ML-DFT-r2SCAN gives trigonal VZn4Rh [No. 156] an imaginary relative permittivity (2nk) at 633 nm of 28.5.
ML-DFT-r2SCAN gives Mg3ZrPd4 [P4/mmm] an imaginary relative permittivity (2nk) at 633 nm of 11.7.
ML-DFT-r2SCAN predicts that monoclinic HfTi5C5 [No. 12] has an imaginary relative permittivity (2nk) at 633 nm of 17.2.
ML-DFT-r2SCAN predicts that cubic Hf3VS [No. 221] has an imaginary relative permittivity (2nk) at 633 nm of 21.7.
ML-DFT-r2SCAN predicts that Ta4V3CrCo16 [Pmmn] has an imaginary relative permittivity (2nk) at 633 nm of 35.2.
ML-DFT-r2SCAN gives cubic TiPdPtZn [No. 216] an imaginary relative permittivity (2nk) at 633 nm of 13.0.
ML-DFT-r2SCAN gives N2In [Fmmm] an imaginary relative permittivity (2nk) at 633 nm of 2.7.
ML-DFT-r2SCAN gives orthorhombic Sr2IrNiW4 [No. 38] an imaginary relative permittivity (2nk) at 633 nm of 19.1.
ML-DFT-r2SCAN predicts that BaYAgAl2 [Imm2] has an imaginary relative permittivity (2nk) at 633 nm of 16.3.
ML-DFT-r2SCAN gives tetragonal ScPdCoIn [No. 83] an imaginary relative permittivity (2nk) at 633 nm of 18.1.
ML-DFT-r2SCAN gives trigonal CaY2Cu15 [No. 147] an imaginary relative permittivity (2nk) at 633 nm of 10.8.
ML-DFT-r2SCAN predicts that cubic PtZnAs [No. 216] has an imaginary relative permittivity (2nk) at 633 nm of 9.4.
ML-DFT-r2SCAN predicts that Zr6AlGa4Ge2Ir2 [P3m1] has an imaginary relative permittivity (2nk) at 633 nm of 21.7.
ML-DFT-r2SCAN predicts that orthorhombic Co3NiSb2 [No. 58] has an imaginary relative permittivity (2nk) at 633 nm of 18.6.
ML-DFT-r2SCAN gives Pt6Nb2Al [C2/m] an imaginary relative permittivity (2nk) at 633 nm of 27.9.
ML-DFT-r2SCAN gives cubic Lu4Os7Ge6 [No. 229] an imaginary relative permittivity (2nk) at 633 nm of 15.8.
ML-DFT-r2SCAN gives trigonal BaSrPdGe3 [No. 164] an imaginary relative permittivity (2nk) at 633 nm of 11.1.
ML-DFT-r2SCAN gives trigonal Co10PtRhW4 [No. 162] an imaginary relative permittivity (2nk) at 633 nm of 33.7.
ML-r²SCAN+rVV10 gives orthorhombic Ba6Sr4Nd20P15O10 [No. 38] an imaginary relative permittivity (2nk) at 633 nm of 3.9.
ML-DFT-r2SCAN predicts that rhombohedral Ta3Nb3Au2 [No. 155] has an imaginary relative permittivity (2nk) at 633 nm of 32.9.
ML-DFT-r2SCAN predicts that Ca2Mg8ScNi5Bi2N4 [P-4m2] has an imaginary relative permittivity (2nk) at 633 nm of 9.9.
ML-DFT-r2SCAN predicts that SrMgAu [P-6m2] has an imaginary relative permittivity (2nk) at 633 nm of 10.2.
ML-DFT-r2SCAN gives tetragonal Sr3LaIn4 [No. 123] an imaginary relative permittivity (2nk) at 633 nm of 18.0.
ML-DFT-r2SCAN predicts that monoclinic Zr16V9Pt3 [No. 8] has an imaginary relative permittivity (2nk) at 633 nm of 25.2.